Surrogate-model predictions

* MoN(101̄1)/PdF₄(010): surrogate r²SCAN+rVV10 (remark: this method failed a lab check: work of separation) interface separation energy 5.17 J/m^2
* Bi₂Ru₂O₇(111)/PdTe₂(0001): surrogate r²SCAN+rVV10 interface separation energy 0.78 J/m^2
* CuAu(110)/BaMg₂Bi₂(0001): surrogate r²SCAN+rVV10 (remark: this method failed a lab check: work of separation) interface separation energy 1.5 J/m^2
* I4/mmm In(001) on R-3m TlBiS2(10-11): surrogate r²SCAN+rVV10 (remark: this method failed a lab check: work of separation) interface separation energy 0.62 J/m^2
* WB(110) (α-MoB structure)–Au(111) interface: surrogate r²SCAN+rVV10 (remark: this method has passed no lab check, and failed one on pairs that react) work of interfacial separation per unit area 2.45 J/m^2
* TaO₂(100)/NdOBr(001): surrogate r²SCAN+rVV10 (remark: this method failed a lab check: work of separation) interface separation energy 0.31 J/m^2
* SrTl(111)/Al(111): surrogate r²SCAN+rVV10 interface separation energy 1.4 J/m^2
* ZrSi₂(010)/BaZnF₄(110): surrogate r²SCAN+rVV10 (remark: this method failed a lab check: work of separation) interface separation energy 1.7 J/m^2
* WB₂(0001)/TbZn(111): surrogate r²SCAN+rVV10 interface separation energy 3.87 J/m^2
* NiB(111)/Pd₃Te₂(010): surrogate r²SCAN+rVV10 interface separation energy 2.11 J/m^2
* MgCu₂(111)/Bi(0001): surrogate r²SCAN+rVV10 interface separation energy 1.14 J/m^2
* LaRh(001)/ZrOS(110): surrogate r²SCAN+rVV10 (remark: this method failed a lab check: work of separation) interface separation energy 2.21 J/m^2